Learned estimates of DFT results for real and hypothetical materials (not calculations):

At the ML-r2SCAN+rVV10 shifted to the HSE06 gap level, HoAuS2 [R-3m] shows a birefringence at 589 nm of 0.3.

According to ML-r2SCAN+rVV10 shifted to the HSE06 gap, C₈H₁₆Cl₂S₂Se [C2/c] has a birefringence at 589 nm of 0.3.

At the ML-r2SCAN+rVV10 shifted to the HSE06 gap level, RbTl₂InCl₄ [P2/m] shows a birefringence at 589 nm of 0.006.

According to ML-r2SCAN shifted to the HSE06 gap, K₄(H₃PO₄)(HSO₄)₂(SO₄) [P1̄] has a birefringence at 589 nm of 0.03.

According to ML-r2SCAN+rVV10 shifted to the HSE06 gap, K₂Nd₂PuSe₆ [P1̄] has a birefringence at 589 nm of 0.5.

According to ML-r2SCAN+rVV10 shifted to the HSE06 gap, Ca₃Zr₂S₇ [P1̄] has a birefringence at 589 nm of 0.17.

According to ML-r2SCAN+rVV10 shifted to the HSE06 gap, (Ge₃H₅ON₂)(NO₃) [Cc] has a birefringence at 589 nm of 0.04.

At the ML-r2SCAN shifted to the HSE06 gap level, RbTlCO₃ [C2/m] shows a birefringence at 589 nm of 0.16.

According to ML-r2SCAN+rVV10 shifted to the HSE06 gap, RbPrS₂ [R3̄m] has a birefringence at 589 nm of 0.13.

According to ML-r2SCAN+rVV10 shifted to the HSE06 gap, Ba₄SbNI₂ [P2/m] has a birefringence at 589 nm of 0.18.

According to ML-r2SCAN shifted to the HSE06 gap, Ag₂SrF₄ [I4₁/amd] has a birefringence at 589 nm of 0.012.

At the ML-r2SCAN+rVV10 shifted to the HSE06 gap level, Na₃VSb₃As₉Se₂₂ [C2/c] shows a birefringence at 589 nm of 0.6.

According to ML-r2SCAN+rVV10 shifted to the HSE06 gap, K₂Sr₇Te₈ [P3̄m1] has a birefringence at 589 nm of 0.008.

At the ML-r2SCAN shifted to the HSE06 gap level, NdNbO₄ [P1̄] shows a birefringence at 589 nm of 0.10.

According to ML-r2SCAN+U shifted to the HSE06 gap, NaCuNi₂F₇ [C2/c] has a birefringence at 589 nm of 0.04.

At the ML-r2SCAN shifted to the HSE06 gap level, Ba₃La₇TiSb₇O₃₃ [P2/c] shows a birefringence at 589 nm of 0.03.